formula	symmetry	case	functional	remark	result
Hg0.4375Cd0.5625Te/CdS0.25Te0.75 on CdTe(001)	-	-	ML-HSE06 with spin–orbit coupling	this method failed a lab check	hole barrier from the first layer into the second 0.3 eV
V$_{2}$BaTeO$_{8}$	P2$_{1}$/c, No. 14	$\mathrm{Mo_{V}}$ center	ML-r²SCAN with HSE06 band edges	further charges may be stable	transition level above valence band (0/-1) 3.4 eV